Surrogate-model predictions

| crystal | symmetry | case | theory | remark | result |
|---|---|---|---|---|---|
| 4H-SiC | P63mc | Mg on C's site next to Sc on Si's site | estimated DFT-HSE06 | shallow levels aren't counted | ε(3+/2+) − Ev 0.13 eV |
| alpha-alumina | R-3c | defect pair of a chlorine dopant on an oxygen site and a carbon interstitial | ML-estimated DFT-HSE06 | shallow levels aren't counted | ε(3+/2+) − Ev 2.14 eV |
| α-quartz silica | - | defect pair of a scandium dopant on a silicon site and a nitrogen interstitial | ML-DFT-HSE06 | shallow levels aren't counted | ε(+/0) − Ev 1.79 eV |
| monoclinic zirconia | - | defect pair of a carbon dopant on a zirconium site and a hydrogen interstitial | ML-estimated DFT-HSE06 | shallow levels aren't counted | ε(2+/+) − Ev 0.49 eV |
| hafnon (hafnium silicate) | - | defect pair of a gallium dopant on a silicon site and a magnesium dopant on a hafnium site | ML-predicted DFT-HSE06 | shallow levels aren't counted | ε(2−/3−) − Ev 1.91 eV |
| 2H-molybdenum disulfide | P6_3/mmc | defect pair of a copper dopant on a molybdenum site and a nickel dopant on a molybdenum site | ML-DFT-HSE06 | shallow levels aren't counted | ε(2−/3−) − Ev 1.24 eV |
| monoclinic HfO2 | P21/c | As on O's site next to interstitial Be | ML-estimated DFT-HSE06 | shallow levels aren't counted | ε(+/−) − Ev 4.62 eV |
| aluminum nitride | - | defect pair of an iron dopant on an aluminum site and a hydrogen interstitial | ML-DFT-HSE06 | shallow levels aren't counted | ε(−/2−) − Ev 4.19 eV |
| zinc-blende InP | F-43m | vacancy of In next to interstitial Li | surrogate DFT-HSE06 | shallow levels aren't counted | ε(−/2−) − Ev 0.37 eV |
| wurtzite GaN | P63mc | As on N's site next to Ta on Ga's site | ML-predicted DFT-HSE06 | shallow levels aren't counted | ε(+/0) − Ev 2.82 eV |
| zirconium silicate | I4_1/amd | defect pair of a boron dopant on a zirconium site and a lanthanum dopant on a zirconium site | surrogate DFT-HSE06 | shallow levels aren't counted | ε(−/2−) − Ev 1.52 eV |
| disilicon dinitride oxide | Cmc2_1 | defect pair of a boron dopant on a silicon site and a phosphorus dopant on a nitrogen site | ML-predicted DFT-HSE06 | shallow levels aren't counted | ε(3+/2+) − Ev 0.53 eV |
| aluminum arsenide | - | defect pair of a vacant arsenic site and a fluorine interstitial | ML-DFT-HSE06 | shallow levels aren't counted | ε(2+/0) − Ev 0.67 eV |
| zinc-blende GaP | F-43m | Li on Ga's site next to interstitial H | surrogate DFT-HSE06 | shallow levels aren't counted | ε(0/−) − Ev 0.15 eV |
| gallium arsenide | - | defect pair of a hafnium dopant on a gallium site and a cobalt interstitial | estimated DFT-HSE06 | shallow levels aren't counted | ε(2+/0) − Ev 1.22 eV |
| HfZrO4 | Pc | B on Zr's site next to P on Hf's site, an ordered alloy | ML-predicted DFT-HSE06 | shallow levels aren't counted | ε(2+/+) − Ev 0.82 eV |